ML estimates for real and hypothetical materials

## Ti-Pt-Zn compound TiPt6Zn (space group P4/mmm, no. 123)
ML-r2SCAN results
Debye velocity: 2.63 km/s